We used a machine-learned model to estimate what the named method would give for every value below; these are not calculations or measurements. Some random noise has been added.

With the surrogate HSE06 functional, the neutral-state binding energy for the Al interstitial next to Cr at a site normally held by Ga in wurtzite GaN works out to 0.3 eV.
Question: For the Pd_i defect as a nearest neighbour of Hf occupying one Ga site in GaAs, what is the pair binding energy (neutral charge states, negative if unbound) in surrogate HSE06? Answer: about 1.2 eV.
Surrogate HSE06 | interstitial C in the first coordination shell of Ge at a site normally held by C in C | pair dissociation energy (energy needed to split the neutral pair into isolated neutral defects) | about 0.20 eV
This section concerns substitutional Mn on the Al site paired with a vacancy on the N sublattice at nearest-neighbour distance in wurtzite AlN, whose neutral-pair binding energy in surrogate HSE06 is 1.1 eV.
Turning to a complex of interstitial W and an extra Ta atom between lattice sites at nearest-neighbour separation in SrTiO3 (I4/mcm), the surrogate HSE06 neutral binding energy (referenced to the two isolated neutral defects, positive if pairing is favoured) amounts to 1.7 eV.
The surrogate HSE06 value of the neutral-pair binding energy for a complex of the S interstitial and an extra Sc atom between lattice sites at nearest-neighbour separation in bixbyite In2O3 is 2.2 eV.
Based on surrogate HSE06, the pair stabilization energy (energy saved by combining two neutral defects into a neutral complex) for an interstitial Cr atom directly beside one Bi atom in place of a host Mg atom in MgO (Fm-3m) is estimated at 2.36 eV.
Evaluating the defect-pair binding energy (all species neutral, positive for attraction) for an extra Ta atom on the monolayer as a nearest neighbour of Si substituting for S in monolayer MoS2 with surrogate HSE06 gives about 1.0 eV.
The predicted neutral-pair binding energy for crystalline InGaZnO4, with Ga and Zn ordered in rows with the Al_Ga substitutional defect sitting right next to a single Si atom replacing Zn, using surrogate HSE06, is about 0.8 eV.
Property: binding energy (drop in energy from two distant neutral defects to one neutral pair); system: Zn on the Al sublattice paired with one In atom in place of a host Al atom at nearest-neighbour distance in AlAs (F-43m); surrogate HSE06 value: 0.5 eV.
With exchange and correlation described by surrogate HSE06, the defect binding energy (pair and separate parts all uncharged, positive means bound) for the 1NN complex of substitutional Se on the Te site with an interstitial Na atom in zinc-blende ZnTe is 0.79 eV.
For the pair stabilization energy (energy saved by combining two neutral defects into a neutral complex) for a defect pair in InGaZnO4 with the Ta_i defect next to the As-on-In substitution, the surrogate HSE06 value is about 2.8 eV.
In the case of As on the La sublattice and a single S atom replacing O in adjacent positions in the La2O3 lattice, the neutral binding energy (referenced to the two isolated neutral defects, positive if pairing is favoured) from surrogate HSE06 is 0.35 eV.
Evaluating the pair binding energy (energy of the isolated neutral defects minus that of the neutral pair) for an interstitial Na atom paired with interstitial S at nearest-neighbour distance in HfSiO4 with surrogate HSE06 gives about 4.0 eV.
Within the surrogate HSE06 approximation, the neutral complex binding energy for the 1NN complex of Sb substituting for W with one Cu atom in place of a host W atom in monolayer WS2 takes the value 1.1 eV.
